formula, space group, case, method, remark, result
amorphous Si70La16Al14 oxide, -, -, ML-r2SCAN+rVV10, a learned potential made the glass, E-modulus 70 GPa
TiPt8–InAlAs2(001) interface, -, -, ML-r2SCAN with HSE06 band edges, this method failed a lab check, n-SBH 0.64 eV
tetragonal calcium gold oxide (CaAu2O4), "I4_1/a, tetragonal", P dopant on a Ca site, ML-hybrid DFT (HSE06), further charges may be stable, (0/−) level relative to the valence band maximum 2.84 eV
monoclinic magnesium gallium palladium fluoride (MgGa3Pd2F15), "C2/c, monoclinic", -, ML-DFT (r2SCAN), -, shear modulus G 34.3 GPa
a-Si19.7Sr9.5B8.7O62, -, -, ML-r2SCAN+rVV10, a learned potential made the glass, volumetric mass density 2.89 g/cm3
orthorhombic zinc tin oxide (Zn2SnO3), "Pbca, orthorhombic", -, ML-r2SCAN+rVV10, -, shear modulus G 23.7 GPa
Ti(10-11) [P6_3/mmc]/MoSe2(0001) [P6_3/mmc] junction, -, -, ML-r2SCAN+rVV10, this method failed a lab check, interfacial work of separation 1.75 J m⁻²
a-SiAsSbSe (atomic ratio Si:As:Sb:Se = 9:31:25:35), -, -, ML-r2SCAN+rVV10, a learned potential made the glass, E-modulus 21.5 GPa
La2Pt4Ba5, Fmmm, -, ML-DFT (r2SCAN), -, estimated energy gap 0.00 eV
hexagonal radium copper scandium oxide (Ra2CuScO4), "P6_3/mmc, hexagonal", at 300 K, ML-DFT (r2SCAN), -, lattice thermal conductivity without isotope scattering 3.8 W m-1 K-1
beta-pentalithium aluminate(0 0 1) surface, -, from the bulk band edges, ML-hybrid DFT (HSE06), -, valence band maximum below the vacuum level 6.04 eV
SrMgAgGe2, I-4m2, (310) surface, ML-RPBE, -, ΔE_H (RPBE) -0.15 eV